At the ML-r²SCAN, averaged at 300 K, over all directions level, LaYAl$_{2}$O$_{6}$ (space group #107) shows a mean hole effective mass m$_{h}$* of 1.52 m₀.
At the ML-r²SCAN+rVV10 level, double-layer ScCl(OH)$_{2}$ (remark: this method failed a lab check) shows an interlayer separation energy of 0.633 J/m^2.